Machine-learning estimates, not calculations

trigonal ZrTe<sub>2</sub>(0001)/cubic Pd(111) | estimated r2SCAN+rVV10 | work of separation per unit area 1.5 J/m2
tetragonal TaNi<sub>2</sub>(112)/hexagonal Ti<sub>3</sub>Al(10-10) | estimated r2SCAN+rVV10 | work of separation per unit area 4.7 J/m2
orthorhombic TaB(111)/orthorhombic Y<sub>3</sub>GaO<sub>6</sub>(110) | estimated r2SCAN+rVV10 (remark: this method failed a lab check: work of separation) | work of separation per unit area 1.8 J/m2
cubic Pb(111)/hexagonal Nb<sub>2</sub>GaC(10-10) | estimated r2SCAN+rVV10 | work of separation per unit area 1.3 J/m2
hexagonal SrPd<sub>5</sub>(11-21)/rhombohedral LiPb(10-11) | estimated r2SCAN+rVV10 | work of separation per unit area 2.2 J/m2
cubic LaCd(111)/hexagonal MnAs(10-10) | estimated r2SCAN+rVV10 | work of separation per unit area 2 J/m2
cubic LaNi<sub>2</sub>(100)/cubic PrCd(100) | estimated r2SCAN+rVV10 | work of separation per unit area 2.3 J/m2
R-3m B13C2(0001) on Pm-3m Pd3Sn(111) | estimated r2SCAN+rVV10 | work of separation per unit area 3.4 J/m2
hexagonal Sc<sub>5</sub>Si<sub>3</sub>(10-10)/tetragonal Mo<sub>5</sub>Ge<sub>3</sub>(110) | estimated r2SCAN+rVV10 | work of separation per unit area 3.3 J/m2
P-421c Pd4S(001) on Pmc21 ScAlN2(110) [wurtzite (10-10)] | estimated r2SCAN+rVV10 (remark: this method failed a lab check: work of separation) | work of separation per unit area 2.3 J/m2
hexagonal Y<sub>5</sub>Si<sub>3</sub>(0001)/hexagonal Nb<sub>2</sub>GaC(0001) | estimated r2SCAN+rVV10 | work of separation per unit area 3.7 J/m2
tetragonal MnAl(001)/trigonal CaZn<sub>2</sub>P<sub>2</sub>(0001) | estimated r2SCAN+rVV10 (remark: this method failed a lab check: work of separation) | work of separation per unit area 2.1 J/m2
Au(111) on WC-ended W2C(110) (ζ-Fe2N structure) | estimated r2SCAN+rVV10 (remark: this method has passed no lab check, and failed one on pairs that react) | interface separation energy 2.8 J/m2
cubic ThRh<sub>3</sub>(100)/orthorhombic ZrSi(010) | estimated r2SCAN+rVV10 | work of separation per unit area 5 J/m2
Pn-3m Cu2O(110) on Pmna PdP2O6(010) | estimated r2SCAN+rVV10 | work of separation per unit area 1.1 J/m2
hexagonal Ti(0001)/cubic ZrN(100) | estimated r2SCAN+rVV10 | work of separation per unit area 3.5 J/m2